Q: What does ML-r²SCAN give for YScNiSn8 (P63/mmc, No. 194)?
A: The hydrostatic bulk modulus is 64 GPa.

Q: What does ML-r2SCAN with spin–orbit coupling give for CsErGeSe3 (P21/m, No. 11)?
A: The valence spin splitting coefficient α is 0.0000 eV Å.

Task: estimate the ML-r²SCAN result for Hg4CdS5 (P1, No. 1).
Answer: net moment 0.000 μB per atom

Task: estimate the ML-r²SCAN result for Ti4PdAg (P4/mmm, No. 123).
Answer: highest plasma frequency 3.84 eV

Task: estimate the ML-r²SCAN result for IrSeO6 (R-3).
Answer: magnetisation 0.013 T

Q: What does ML-r²SCAN give for PdTeSe (P-3m1, No. 164)?
A: The Debye temperature is 215 K.

Task: estimate the ML-r2SCAN+rVV10 result for Be3AsON3 (Cmc21).
Answer: cohesive energy 5.30 eV/atom

Q: What does ML-r²SCAN give for Cd2Ga5Si2As5P4 (P1, No. 1)?
A: The largest shear thickness coupling k2 is 0.2 %.